A fitted model's guesses for materials that may not exist (not calculations)

amorphous W–Si–Se (8 at.% W, 31 at.% Si and 61 at.% Se) / ML-r²SCAN+rVV10 (remark: a learned potential made the glass) / mass density: 3.7 g/cm3
BiInIrO6 [P3121] / ML-r2SCAN / G: 54 GPa
(100) monoclinic MgNb<sub>2</sub>O<sub>6</sub> surface [P2<sub>1</sub>/c] / ML-r2SCAN / E<sub>vac</sub> − E<sub>VBM</sub>: 7.6 eV
MgSSe (62.5% Se)/GaAsSb (43.75% Sb) heterojunction, (001) orientation, at the in-plane lattice constant of CdSe / ML-HSE06 with spin–orbit coupling (remark: this method failed a lab check) / band offset CBM(GaAs<sub>0.5625</sub>Sb<sub>0.4375</sub>) − CBM(MgS<sub>0.375</sub>Se<sub>0.625</sub>): -0.8 eV
(010) triclinic Am<sub>2</sub>Ge<sub>2</sub>O<sub>7</sub> surface [P-1] / ML-RPBE / RPBE adsorption energy of S: 0.4 eV
hexagonal Ta<sub>3</sub>Cu<sub>2</sub>N [P-6m2] / ML-r2SCAN / G: 97 GPa
Zr3Pa3Mn2S12 [Cmc21] / ML-r2SCAN / G: 39 GPa
a-SiO<sub>2</sub>/(Sr,Sc)O<sub>x</sub>/a-HfO<sub>2</sub> (Sr:Sc = 75:25 in the interlayer) / ML-r2SCAN (remark: a learned potential made the glass; this method failed a lab check; the HfO2 is largely crystalline) / threshold voltage shift: -0.96 V
amorphous Si-Zn-Ti-O-N (cation ratio Si:Zn:Ti = 60:36:4, N/(N+O) = 0.3) / ML-HSE06 (remark: a learned potential made the glass) / estimated band gap including tail states: 3.6 eV
orthorhombic La<sub>6</sub>In<sub>3</sub>Ga<sub>4</sub>Pd<sub>2</sub>Pb<sub>6</sub> [C222] / ML-r²SCAN, quasi-harmonic to first order / mean linear thermal expansion coefficient at 300 K from r2SCAN: 15 10⁻⁶/K
Mg2Cd3Se5 [I-4m2], In on Cd's site / ML-r²SCAN+rVV10 with HSE06 band edges (remark: further charges may be stable) / (1+/0) level relative to the valence band maximum: 2.2 eV
TaIr5 [Cmmm], (001) surface / ML-r²SCAN+rVV10 / E<sub>surf</sub>: 3.4 J m-2